Within ML-DFT (r2SCAN), rhombohedral LaNiRh4Sn2 (R-3m) is found to have a reflectance (650 nm) of 57 %.
Within ML-DFT (r2SCAN), orthorhombic C10GaGe2MnSi4 (Cmmm) is found to have a cohesive energy of 5.9 eV/atom.
orthorhombic Ba3IrMg5Yb3 (Cmmm) was studied in ML-DFT (r2SCAN), where its elastic constant (C44) equals 15 GPa.
Within ML-DFT (r2SCAN), monoclinic KO8ScW2 (C2/c) is found to have a distance to the next valence band of 0.00 eV.